Rough figures, taken from calculations and perturbed at random

Within approximate HSE06, As on Si's site next to B on Si's site in 4H-SiC (space group P63mc) is found to have a binding energy (positive if they attract) (Fermi level at the conduction band's bottom) of 0.3 eV.
A defect pair of Ba substituting for Hf and a Cu interstitial defect in m-hafnium dioxide was studied in approximate HSE06 (remark: Ba_Hf–Cu_i(+3) may not be converged; the host may rearrange around Ba_Hf–Cu_i(+3)), where its transition level above valence band (+3/+2) equals 0.68 eV.